Estimates for ideal, clean interfaces

Compound  Functional  Work per unit area to separate the interface into two free surfaces [J m-2]
tantalum phosphide (101)/gold(100) stack  ML-estimated r2SCAN+rVV10  2.8